Estimated by a model fitted to DFT

At the ML-estimated HSE06 level, N_O-N_i in baddeleyite-type HfO2 (remark: shallow levels aren't counted) shows a transition level ε(+2/+1) measured down from the CBM of 3.58 eV.